Estimated by a model fitted to DFT

ML-HSE06 predicts that N on O's site next to Sb on Zr's site in monoclinic ZrO2 (P21/c) has a binding energy evaluated at the conduction band's bottom of -0.16 eV.

ML-predicted HSE06 predicts that the W_Al substitutional defect paired with Zr on the Al sublattice at nearest-neighbour distance in wurtzite AlN (remark: shallow levels aren't counted) has a thermodynamic 0/-1 level above the valence band of 4.65 eV.

ML-HSE06 predicts that Nb at a site normally held by Al paired with N on the O sublattice at nearest-neighbour distance in corundum (Al2O3) (remark: shallow levels aren't counted) has a ε(-1/-2) − E_V of 7.69 eV.

estimated HSE06 gives a complex of the Mg_C substitutional defect and an extra Na atom between lattice sites at nearest-neighbour separation in 4H-SiC a stabilization energy of the pair in Mg_C(+1) + Na_i(+1) → Mg_C–Na_i(+2) of 0.32 eV.

ML-estimated HSE06 gives N on O's site next to Se on O's site in monoclinic HfO2 (remark: shallow levels aren't counted) a transition level above valence band (+7/+5) of 0.66 eV.

ML-HSE06 gives a Cl_Si substitution paired with a Ni atom at an interstitial site in diamond cubic Si (Fd-3m) an equilibrium binding energy at the conduction band's bottom of 0.58 eV.

ML-estimated HSE06 predicts that one C atom in place of a host O atom paired with a single Be interstitial at nearest-neighbour distance in α-quartz SiO2 has a binding energy, neutral complex from neutral partners of 4.39 eV.